Output of a DFT surrogate for known or invented materials (not calculations)

With ML-r²SCAN, we obtain for the (112) surface of V6NAg (I4/mmm) an E_vac − E_F of 4.0 eV.
With ML-HSE06, we obtain for Fe₄CaO₇ (C2/c) an ε_∞ of 3.7.
With ML-r²SCAN, we obtain for a ZrHf₃N(201) slab (C2/m) an E_vac − E_F of 3.9 eV.
Calculations on a neutral Ge vacancy in CaZnGe (P63mc) (Ge-rich) with ML-r²SCAN yield an energy of formation of 2.7 eV.
Calculations on Sn on Cu's site in SnCu2GeS4 (P3121) (in the growth that favours it most) with ML-r²SCAN with HSE06 band edges (remark: further charges may be stable) yield a midgap formation energy of 1.5 eV.
Calculations on a Pu₂PtS₂(112̄3) slab (R3̄) with ML-r²SCAN+rVV10 yield an E_vac − E_F of 3.6 eV.
With ML-r²SCAN, we obtain for a Re₃Ir electrode on amorphous HfO₂, with 7 O/nm² at the interface (remark: a learned potential made the glass; this method failed a lab check) an effective workfunction Φ_eff of 5.1 eV.
Calculations on P6/mmm SrAg5(0001) on Pnma GeSe(100) with ML-r²SCAN+rVV10 with HSE06 band edges (remark: this method failed a lab check) yield an electron Schottky barrier of 0.5 eV.
With ML-r²SCAN, we obtain for a Zn₄ThK(100) slab (F4̄3m) a surface energy of 0.7 J m⁻².
Calculations on amorphous SiO₂/HfO₂ with a mixed-oxide dipole layer (75% Y, 25% Ce) with ML-r²SCAN (remark: a learned potential made the glass; this method failed a lab check; the HfO2 is largely crystalline) yield a threshold voltage shift ΔV_th of -0.44 V.
Calculations on Ga₂BaSb₄Te₆Se₄ (P2) with ML-r²SCAN+rVV10 yield a m_h* of 0.6 m_e.
With ML-r²SCAN, we obtain for CoNi₂Se₄ (Imma) a G of 41 GPa.
With ML-HSE06 with spin–orbit coupling, we obtain for the junction between InGaSb (In content 31.25%) and AlSb on a (110) Zn₀.₀₆₂₅Cd₀.₉₃₇₅Te substrate (remark: this method failed a lab check) a barrier height for holes going from the first layer to the second layer of 0.4 eV.
With ML-HSE06, we obtain for In2ZnTiO6 (I4mm) an estimated E_g of 3.1 eV.
With ML-rev-vdW-DF2, we obtain for Sn₂Te₂Se₃S₃ (Pc) an estimated E_g of 0.1 eV.
With ML-r²SCAN+rVV10 with HSE06 band edges, we obtain for the interface between W(110) and La₂O₃(0001) (A-type sesquioxide structure) an electron Schottky barrier of 1.4 eV.
Calculations on C₁₀H₁₄N₂NiO₆ (P2₁) with ML-r²SCAN yield an ε_∞ of 2.7.
Calculations on a largely disordered Pt₃Zr electrode on amorphous ZrO₂ with ML-r²SCAN (remark: a learned potential made the glass; this method failed a lab check) yield an effective workfunction Φ_eff of 4.3 eV.
Calculations on the junction between β-(Al₀.₃₇₅Ga₀.₆₂₅)₂O₃ and β-AlGaO₃ on a (001) β-Al₀.₂₅In₀.₂₅Ga₁.₅O₃ substrate with an ML model of a dielectric-dependent hybrid with spin–orbit coupling (remark: this method failed a lab check) yield a barrier height for holes going from the first layer to the second layer of 0.1 eV.
With ML-r²SCAN with HSE06 band edges, we obtain for Sb_{Ge} in Hg₂Ge₂AsP₃ (C2) (growth conditions most conducive to defect formation) (remark: further charges may be stable) a midgap formation energy of 0.8 eV.
Calculations on Alᵢ in Al₂Se₃ (Imm2) (growth conditions most conducive to defect formation) with ML-r²SCAN with HSE06 band edges (remark: further charges may be stable) yield a midgap formation energy of 2.0 eV.
Calculations on V_{Br} in C₇H₅BrN₂S (P1̄) with ML-HSE06 (remark: further charges may be stable) yield an acceptor ionization energy (0/-1) of 2.9 eV.
With ML-HSE06, we obtain for BaZr2O5 (C2/c) an E_form of -3.4 eV atom⁻¹.
Calculations on BaMo₂P₄O₁₄ (C2/c) with ML-r²SCAN+U yield a K_0 of 65 GPa.